Estimates, from a fitted model

Columns: ML-estimated lattice constant c [nm]; ML-estimated bulk modulus [GPa]
ErSb3 (P63/mmc, hexagonal) = 0.941 57
GaGd3CoO7 (P63, hexagonal) = 0.669 149
Ga2Co3Lu3Si (P-62m, hexagonal) = 0.4566 109
I4/mcm Co2Te = 0.738 78
Au2Fe (I4/mmm, tetragonal) = 0.694 151
MnPtO3 (R-3, rhombohedral) = 1.369 187
CrMgLiH6 (P42/mnm, tetragonal) = 0.754 43.6
SnGa2Ge2 (P4/mbm, tetragonal) = 0.937 57
ZnK3Br5 (I4/mcm, tetragonal) = 1.362 13.6
P-62m K3Ta3Ge2O13 = 0.709 111
Pt2FeCr (P4/mmm, tetragonal) = 0.3953 207
ZnScO (P-62m, hexagonal) = 0.821 123
Ga2Au4Er (I4/mmm, tetragonal) = 0.985 120
Cs2CuCl3.06Br0.94 (I4/mmm, tetragonal) = 1.687 15.7
LaFe1.93Si2Ni0.07 (I4/mmm, tetragonal) = 1.145 113
Cd3NbNaO6 (R-3c, rhombohedral) = 1.251 115
I-42d TiInTe2 = 0.975 35.4
I4/mmm Cs2CuBr2.7Cl1.3 = 1.594 14.7
Br3Hf (P63/mcm, hexagonal) = 0.746 17.1
RbIn0.05Gd0.95Se2 (R-3m, rhombohedral) = 2.674 37.3
P4/nmm SrFPbBiSe3 = 1.820 44.7
Al2Cs3Cl9 (P63/mmc, hexagonal) = 1.106 10.4
MgH0.97Ag0.03F (P42/mnm, tetragonal) = 0.556 68
GdK3Ge2O7 (P63/m, hexagonal) = 1.039 62